{"formula": "MgSe6O13", "sg": "R-3", "xc": "ML-r2SCAN", "hole density-of-states effective mass [m_0]": 9}
{"formula": "KBF4", "sg": "Cmcm", "xc": "ML-r2SCAN", "hole density-of-states effective mass [m_0]": 20}
{"formula": "MoP4O12", "sg": "Pm-3n", "xc": "ML-r²SCAN+U", "hole density-of-states effective mass [m_0]": 15}
{"formula": "LaCrN3", "sg": "C2/c", "xc": "ML-r2SCAN", "hole density-of-states effective mass [m_0]": 5}